The following values are all machine-learning estimates of the named functional's results, rather than calculations or measurements. Some random noise has been added.

The ML-hybrid DFT (HSE06) number for the E$_{b}$ (neutral pair from neutral constituents, energy released on pairing) of a $\mathrm{Cu_{Si}}$-$\mathrm{Cl_{i}}$ pair in 3C-SiC is 3.2 eV.
Density functional theory with ML-hybrid DFT (HSE06) puts the pair binding energy (positive means attraction) for neutral defects for an Au substitutional on B paired with interstitial vanadium in h-boron nitride (#194) at about 6.2 eV.
System: a pair of adjacent defects in 1L-MoSe2 comprising a vacancy left by a missing Se atom and Te substituting for Se; functional: ML-hybrid DFT (HSE06); binding energy (separated minus paired, all defects neutral): 0.8 eV.
Evaluating the Eb for neutral defects (positive = bound) for the complex formed by lithium in an interstitial position and palladium in an interstitial position in corundum (aluminum oxide) with ML-hybrid DFT (HSE06) gives about 0.9 eV.
Density functional theory with ML-hybrid DFT (HSE06) puts the defect binding energy (pair and separate parts all uncharged, positive means bound) for substitutional Cl on the Se site as a nearest neighbour of the Ti_Mo substitutional defect in 1L-MoSe2 at 1.71 eV.
